Within ML-HSE06 + spin-orbit coupling, the junction between In0.125Al0.25Ga0.625P0.125Sb0.875 and In0.25Al0.75Sb on a (110) InAs0.5625Sb0.4375 substrate (remark: this method failed a lab check) is found to have a ΔEc (In0.25Al0.75Sb relative to In0.125Al0.25Ga0.625P0.125Sb0.875) of 0.76 eV.